* Bi₂Se₂O (R3̄m), neutral missing oxygen atom, under oxygen-rich conditions: ML-r2SCAN+rVV10 defect formation energy 3.07 eV
* FrCsBi₄F₁₄ (P1), neutral missing fluorine atom, under fluorine-rich conditions: ML-r²SCAN defect formation energy 4.58 eV